Surrogate-model predictions for materials that may not exist.

ML-r2SCAN+rVV10 gives P15H9BrClN2O3Re [#2] a valence-band hole effective mass of 12 m0.

ML-r²SCAN gives Ta2Ti8B4Ru10Rh [#149] a formation energy of -0.8 eV per atom.